| crystal | space group | theory | remark | result |
|---|---|---|---|---|
| Mn4Zr2MgHo | Immm | ML-DFT (r2SCAN) | 4f moments left out | Curie Weiss temperature -34 K |
| CuGePtGa | F-43m | ML-DFT (r2SCAN) | - | lowest plasmon 16.3 eV |